# ML estimates

MnVCo2Pt4 (Cmm2) by ML-r²SCAN => reflectivity for light of wavelength 550 nm 64 %
MgV₄Te₂ (Cmmm) by ML-r2SCAN+rVV10 => reflectivity for light of wavelength 550 nm 45 %
Sr₂Y₁₈SbC₃S₁₆ (Amm2) by ML-r²SCAN => reflectivity for light of wavelength 550 nm 19 %
TaZn₄Fe₂Pd₂ (P321) by ML-r²SCAN => reflectivity for light of wavelength 550 nm 57 %
InSnN₂ (R3̄m) by ML-r²SCAN => reflectivity for light of wavelength 550 nm 27 %
BaAu₂Cd₅ (Immm) by ML-r²SCAN => reflectivity for light of wavelength 550 nm 73 %
ZrCo₅Be₂ (Immm) by ML-r²SCAN => reflectivity for light of wavelength 550 nm 59 %
MgIn₄Sn₃ (Immm) by ML-r²SCAN => reflectivity for light of wavelength 550 nm 85 %
CaPdCu (P6̄m2) by ML-r²SCAN => reflectivity for light of wavelength 550 nm 48 %
LaRh₅V₂ (Immm) by ML-r²SCAN => reflectivity for light of wavelength 550 nm 62 %
Pd₂CuAs₆ (Pca2₁) by ML-r²SCAN => reflectivity for light of wavelength 550 nm 59 %
Tm₂Pt₂Al (P4₂/mnm) by ML-r²SCAN => reflectivity for light of wavelength 550 nm 54 %